Estimates, from a fitted model

ML-estimated band gap [eV]:
Pb<sub>2.55</sub>Sn<sub>0.45</sub>O<sub>4</sub> = 2.53
Ga<sub>0.94</sub>In<sub>0.06</sub>N = 3.03
NdInZnSe<sub>4</sub> = 2.00
Ba<sub>3</sub>Te<sub>4</sub> = 1.22
SrS0.02Te0.98 (Fm-3m) = 3.61
Na2AgAsSe4 = 1.68
FeBiTe = 0.14
CdYb<sub>2</sub>K<sub>6</sub>La<sub>2</sub>S<sub>10</sub> = 2.42
CuBa<sub>2</sub>Cl<sub>2</sub>O<sub>2</sub> = 2.08
Tl<sub>0.8</sub>Cu<sub>0.2</sub>S = 0.88
Cs2LiBiCl6 = 3.47
Cu3RbSn2O6 = 2.06
GaNaP<sub>2</sub>Se<sub>6</sub> = 2.35
NiCdP<sub>2</sub>O<sub>7</sub> = 4.46
GdRbTe<sub>2</sub> = 2.32
Pb0.8Sr0.2S = 1.19